## InxGa1−xAs (x = 0.75)/AlAs1−xSbx (x = 0.75) on In0.25Al0.75As(001)
ML-HSE06+SOC results
remark: this method failed a lab check
hole barrier from the first layer into the second: -0.23 eV

## GaAs/Si1−xGex (x = 0.15625) on GaAs(001)
ML-HSE06+SOC results
remark: this method failed a lab check
hole barrier from the first layer into the second: 0.00 eV

## In0.25Al0.625Ga0.125As0.25P0.75/AlSb on In0.5Al0.5As(001)
ML-HSE06+SOC results
remark: this method failed a lab check
hole barrier from the first layer into the second: -0.89 eV

## In0.9375Al0.0625As0.875Sb0.125/In0.6875Al0.25Ga0.0625As on InAs(001)
ML-HSE06+SOC results
remark: this method failed a lab check
hole barrier from the first layer into the second: 0.15 eV

## In0.4375Al0.5625As0.75Sb0.25/InAs on GaSb(001)
ML-HSE06+SOC results
remark: this method failed a lab check
hole barrier from the first layer into the second: 0.05 eV

## InxGa1−xAs (x = 0.4375)/AlxGa1−xSb (x = 0.1875) on InP(001)
ML-HSE06+SOC results
remark: this method failed a lab check
hole barrier from the first layer into the second: -0.73 eV

## GaAs/AlP1−xSbx (x = 0.125) on AlAs0.625Sb0.375(001)
ML-HSE06+SOC results
remark: this method failed a lab check
hole barrier from the first layer into the second: 0.50 eV

## CdS1−xSex (x = 0.125)/ZnSe1−xTex (x = 0.5) on In0.375Al0.625As(110)
ML-HSE06+SOC results
remark: this method failed a lab check
hole barrier from the first layer into the second: -0.93 eV

## In0.5625Al0.1875Ga0.25As/ZnSe on GaAs(001)
ML-HSE06+SOC results
remark: this method failed a lab check
hole barrier from the first layer into the second: 1.01 eV

## In0.375Ga0.625As0.8125Sb0.1875/InxAl1−xAs (x = 0.375) on In0.125Al0.875Sb(001)
ML-HSE06+SOC results
remark: this method failed a lab check
hole barrier from the first layer into the second: 0.39 eV

## AlAs1−xSbx (x = 0.3125)/Al0.5Ga0.5As0.5P0.5 on GaP(001)
ML-HSE06+SOC results
remark: this method failed a lab check
hole barrier from the first layer into the second: 0.69 eV

## Al0.3125Ga0.6875As0.625P0.375/ZnSe on GaAs(001)
ML-HSE06+SOC results
remark: this method failed a lab check
hole barrier from the first layer into the second: 0.66 eV